Surrogate-model predictions

- InGaP2(100) [zincblende (110)] grown on antimony selenide (101): ML-predicted r2SCAN+rVV10 W_sep 0.66 J/m²
- Pm-3m MgPd(110) on Fm-3m YN(100): ML-predicted r2SCAN+rVV10 (remark: this method failed a lab check: work of separation) W_sep 1.15 J/m²